Estimates, from a fitted model

# ML-estimated shear modulus [GPa]; ML-estimated mean atomic volume [Å³ per atom]; ML-estimated heat conductivity [W m⁻¹ K⁻¹]; ML-estimated temperature of fusion [K]
PrF3O9 is 10.0 14.6 1.3 460
Ba0.92Ni4Sb3.68Sn8.32 is 39.9 23 20 1000
CoSnRu2 is 82 14.4 36 1700
Nb2Ge0.3As0.7C is 116 14.0 19 2300
Zr0.25Si0.75Co1.88Sn is 93 14.2 15 1500
Ti4Cd6Ge5C2 is 56 16.6 15 1300
La3Ta3V3SiRh is 36.4 21 2.0 1500
Mn2O is 63 11.6 10 1600
Eu2.5Rb2.5Bi3 is 11.4 41 1.0 1300
PrEr2As3 is 53 25 2.6 2400